Estimates from a network trained on simulations for materials that may not exist (not first-principles results).

According to ML-DFT-r2SCAN, amorphous In52Al48 oxide (remark: a learned potential made the glass) has a static dielectric constant of 12.
According to ML-DFT-r2SCAN, non-crystalline (Y2O3)0.316(MgO)0.382(SiO2)0.303 (remark: a learned potential made the glass) has a static dielectric constant of 13.
At the ML-DFT-r2SCAN level, non-crystalline Li52Si24Te17Se7 (at.%) (remark: a learned potential made the glass) shows a static dielectric constant of 13.
According to ML-DFT-r2SCAN, amorphous Si43S30Na20Co7 oxide (remark: a learned potential made the glass) has a static dielectric constant of 5.3.
According to ML-DFT-r2SCAN, non-crystalline Si71N21H8 (2.418 g/cm3) (remark: a learned potential made the glass) has a static dielectric constant of 15.
According to ML-DFT-r2SCAN, amorphous Zn54Hf30Sb9Ga7 oxide (remark: a learned potential made the glass) has a static dielectric constant of 16.
According to ML-DFT-r2SCAN, non-crystalline (Al2O3)0.4(TiO2)0.462(La2O3)0.138 (remark: a learned potential made the glass) has a static dielectric constant of 16.
At the ML-DFT-r2SCAN level, non-crystalline (Al2O3)0.442(TiO2)0.45(La2O3)0.109 (remark: a learned potential made the glass) shows a static dielectric constant of 16.
According to ML-DFT-r2SCAN, non-crystalline (HfO2)0.675(Al2O3)0.265(Ta2O5)0.06 (remark: a learned potential made the glass) has a static dielectric constant of 15.
According to ML-DFT-r2SCAN, non-crystalline Si0.9Mg0.1O0.518N0.921 (remark: a learned potential made the glass) has a static dielectric constant of 8.
At the ML-DFT-r2SCAN level, non-crystalline Ti0.9B0.06Zr0.04O0.374N1.064 (remark: a learned potential made the glass) shows a static dielectric constant of 34.
According to ML-DFT-r2SCAN, non-crystalline (ZnO)0.51(WO3)0.22(SiO2)0.2(MgO)0.07 (remark: a learned potential made the glass) has a static dielectric constant of 10.
According to ML-DFT-r2SCAN, non-crystalline (GeO2)0.64(TeO2)0.36 (remark: a learned potential made the glass) has a static dielectric constant of 10.
According to ML-DFT-r2SCAN, amorphous Zr49Ti37Ba14 oxide (remark: a learned potential made the glass) has a static dielectric constant of 22.
At the ML-DFT-r2SCAN level, a-Ta62Al5As33 (at.%) (remark: a learned potential made the glass) shows a static dielectric constant of 19.
According to ML-DFT-r2SCAN, non-crystalline (TiO2)0.625(Al2O3)0.25(SrO)0.125 (remark: a learned potential made the glass) has a static dielectric constant of 17.
According to ML-DFT-r2SCAN, non-crystalline (SiO2)0.722(Y2O3)0.111(TiO2)0.167 (remark: a learned potential made the glass) has a static dielectric constant of 8.
According to ML-DFT-r2SCAN, non-crystalline (La2O3)0.351(SiO2)0.514(ZnO)0.135 (remark: a learned potential made the glass) has a static dielectric constant of 16.
At the ML-DFT-r2SCAN level, non-crystalline Al19Si45C36 (at.%, 2.051 g/cm3) (remark: a learned potential made the glass) shows a static dielectric constant of 13.
According to ML-DFT-r2SCAN, amorphous Si76Zr14B10 oxynitride with 43% N (remark: a learned potential made the glass) has a static dielectric constant of 7.5.
According to ML-DFT-r2SCAN, non-crystalline (MgO)0.505(ZrO2)0.464(Al2O3)0.031 (remark: a learned potential made the glass) has a static dielectric constant of 17.
At the ML-DFT-r2SCAN level, amorphous La56Ti22Zr22 oxide (remark: a learned potential made the glass) shows a static dielectric constant of 25.
According to ML-DFT-r2SCAN, non-crystalline Ge32Sb18Te19Se31 (at.%) (remark: a learned potential made the glass) has a static dielectric constant of 28.
According to ML-DFT-r2SCAN, non-crystalline (ZnO)0.37(SnO2)0.32(MgO)0.31 (remark: a learned potential made the glass) has a static dielectric constant of 13.
At the ML-DFT-r2SCAN level, non-crystalline (In2O3)0.471(SnO2)0.471(ZnO)0.059 (remark: a learned potential made the glass) shows a static dielectric constant of 16.
At the ML-DFT-r2SCAN level, non-crystalline As16Se84 (at.%) (remark: a learned potential made the glass) shows a static dielectric constant of 9.
According to ML-DFT-r2SCAN, non-crystalline Sn12Ge14Te58S16 (at.%) (remark: a learned potential made the glass) has a static dielectric constant of 30.
According to ML-DFT-r2SCAN, amorphous N60Sr26Al10Si4 oxynitride with 59% N (remark: a learned potential made the glass) has a static dielectric constant of 9.
According to ML-DFT-r2SCAN, non-crystalline (TiO2)0.441(HfO2)0.429(Al2O3)0.13 (remark: a learned potential made the glass) has a static dielectric constant of 20.
According to ML-DFT-r2SCAN, non-crystalline (HfO2)0.817(Nb2O5)0.142(La2O3)0.041 (remark: a learned potential made the glass) has a static dielectric constant of 21.
According to ML-DFT-r2SCAN, non-crystalline Al0.56Sc0.33Pb0.11O0.738N0.472 (remark: a learned potential made the glass) has a static dielectric constant of 15.
At the ML-DFT-r2SCAN level, amorphous Ag45Al33Ge22 oxide (remark: a learned potential made the glass) shows a static dielectric constant of 11.